A fitted model's guesses for known or invented materials (not simulated directly).

[ML-r2SCAN] (010)-oriented In9Rh4Sc11 surface in Cmmm, no. 65: electron work function = 3.8 eV
[ML-r2SCAN+rVV10] (100)-oriented Pd3NiSe8 surface in C2/m, no. 12: electron work function = 5.4 eV
[ML-r2SCAN] CsTl3Sn in Cmcm, (111) surface: electron work function = 3.0 eV
[ML-r2SCAN] (001)-oriented Zr2InSe4 surface in C2/m, no. 12: electron work function = 3.9 eV
[ML-r2SCAN] (331)-oriented AgLa4Sc surface in F-43m, no. 216: electron work function = 3.0 eV
[ML-r2SCAN+rVV10] (0001)-oriented Sn2Rh3S2 surface in R-3m, no. 166: electron work function = 4.9 eV
[ML-r2SCAN] (110)-oriented PbPt3 surface in Pm-3m, no. 221: electron work function = 4.6 eV
[ML-PBEsol] (210)-oriented PtCaGe surface in Pnma, no. 62: electron work function = 3.5 eV